Output of a DFT surrogate (not first-principles results):

A neutral Sr vacancy defect (Vac_Sr) in O4P2Sr [Pbcm] (Sr-rich) was studied in ML-r2SCAN meta-GGA, where its unrelaxed formation energy equals 10.4 eV. Within ML-r2SCAN+rVV10, a neutral Te vacancy defect (Vac_Te) in Cu2GeHgSTe3 [Cm] (Te-rich) is found to have a unrelaxed formation energy of 2.39 eV. A neutral Rh vacancy defect (Vac_Rh) in Rh4Ti2Zn3 [C2/m] (Rh-rich) was studied in ML-r2SCAN meta-GGA, where its unrelaxed formation energy equals 2.19 eV. Within ML-r2SCAN+rVV10, a neutral S vacancy in Ag2Hg3Ge3S6 [I-4m2] (S-rich) is found to have a unrelaxed formation energy of 2.35 eV. A neutral O vacancy defect (Vac_O) in NZP-type BaO24P6Ti4 (O-rich) was studied in ML-r2SCAN meta-GGA, where its unrelaxed formation energy equals 5.01 eV. A neutral P vacancy defect (Vac_P) in Ac6PTi23 [Fm-3m] (P-rich) was studied in ML-r2SCAN meta-GGA, where its unrelaxed formation energy equals 4.56 eV. Within ML-r2SCAN meta-GGA, a neutral Pd vacancy defect (Vac_Pd) in Pd3Zn [P6_3/mmc] (Pd-rich) is found to have a unrelaxed formation energy of 1.14 eV. Within ML-r2SCAN meta-GGA, a neutral Ni vacancy defect (Vac_Ni) in Ga9Ni2Tm3 [R-3m] (Ni-rich) is found to have a unrelaxed formation energy of 1.38 eV. Within ML-r2SCAN meta-GGA, a neutral vanadium vacancy defect (Va_V) in Ag3S8V4 [Cm] (V-rich) is found to have a unrelaxed formation energy of 4.53 eV. A neutral Hf vacancy in HfSiO4 [I41/amd] (Hf-rich) was studied in ML-r2SCAN meta-GGA, where its unrelaxed formation energy equals 19.6 eV. A neutral N vacancy in GaAl3N4 [Cm] (N-rich) was studied in ML-r2SCAN meta-GGA, where its unrelaxed formation energy equals 5.6 eV. A neutral Si vacancy defect (Vac_Si) in MoSi [P-6m2] (Si-rich) was studied in ML-r2SCAN meta-GGA, where its unrelaxed formation energy equals 3.21 eV. Within ML-r2SCAN meta-GGA, a neutral Fe vacancy defect (Vac_Fe) in CuFeTa4 [P4/mcc] (Fe-rich) is found to have a unrelaxed formation energy of 2.74 eV. Within ML-r2SCAN meta-GGA, a neutral S vacancy defect (Vac_S) in Cu2PdS4Si [Pmn2_1] (S-rich) is found to have a unrelaxed formation energy of 3.20 eV. A neutral Hf vacancy defect (Vac_Hf) in Hf3Mn2 [Cmcm] (Hf-rich) was studied in ML-r2SCAN meta-GGA, where its unrelaxed formation energy equals 2.87 eV. Within ML-r2SCAN meta-GGA, a neutral O vacancy defect (Vac_O) in ordered Ti0.75Hf0.25O2 [Immm] (O-rich) is found to have a unrelaxed formation energy of 6.5 eV. Within ML-r2SCAN meta-GGA, a neutral S vacancy defect (Vac_S) in S4SnSr2 [I4/mmm] (S-rich) is found to have a unrelaxed formation energy of 2.34 eV. Within ML-r2SCAN meta-GGA, a neutral Ta vacancy defect (Vac_Ta) in AgS3Ta [P3_1] (Ta-rich) is found to have a unrelaxed formation energy of 8.2 eV. Within ML-r2SCAN meta-GGA, a neutral Bi vacancy in BaBi2O6 [P-31m] (Bi-rich) is found to have a unrelaxed formation energy of 11.3 eV. Within ML-r2SCAN meta-GGA, a neutral Be vacancy defect (Vac_Be) in AsBePSi [Cc] (Be-rich) is found to have a unrelaxed formation energy of 3.53 eV. A neutral Ag vacancy defect (Vac_Ag) in Ag2CdTe4Ti [I-42m] (Ag-rich) was studied in ML-r2SCAN+rVV10, where its unrelaxed formation energy equals 0.76 eV. Within ML-r2SCAN meta-GGA, a neutral B vacancy defect (Vac_B) in Ag2BInS4 [I-4] (B-rich) is found to have a unrelaxed formation energy of 4.26 eV. Within ML-r2SCAN meta-GGA, a neutral Nb vacancy in Li3NbO4 [C2/c] (Nb-rich) is found to have a unrelaxed formation energy of 18.3 eV. A neutral O vacancy defect (Vac_O) in Ag2As2O8Th [C2/c] (O-rich) was studied in ML-r2SCAN meta-GGA, where its unrelaxed formation energy equals 2.93 eV. A neutral Fe vacancy defect (Vac_Fe) in As2FePr4Se10 [Pbcm] (Fe-rich) was studied in ML-r2SCAN meta-GGA, where its unrelaxed formation energy equals 0.79 eV. Within ML-r2SCAN meta-GGA, a neutral N vacancy defect (Vac_N) in Mg8N [P4_2/mnm] (N-rich) is found to have a unrelaxed formation energy of 2.70 eV. A neutral C vacancy defect (Vac_C) in Al3C5Hf8In2Ti2 [R-3m] (C-rich) was studied in ML-r2SCAN meta-GGA, where its unrelaxed formation energy equals 3.22 eV. A neutral As vacancy defect (Vac_As) in As3Cd2Ge2Sb [C2] (As-rich) was studied in ML-r2SCAN+rVV10, where its unrelaxed formation energy equals 2.53 eV. A neutral Zn vacancy defect (Vac_Zn) in Ag4LaZn2 [I4/mmm] (Zn-rich) was studied in ML-r2SCAN meta-GGA, where its unrelaxed formation energy equals 1.09 eV. Within ML-r2SCAN+rVV10, a neutral Bi vacancy in BiSe3 [Cmcm] (Bi-rich) is found to have a unrelaxed formation energy of 2.32 eV. Within ML-r2SCAN meta-GGA, a neutral S vacancy defect (Vac_S) in Al2S3 [Pbca] (S-rich) is found to have a unrelaxed formation energy of 4.18 eV. A neutral S vacancy in Ta6S [P-1] (S-rich) was studied in ML-r2SCAN meta-GGA, where its unrelaxed formation energy equals 3.97 eV.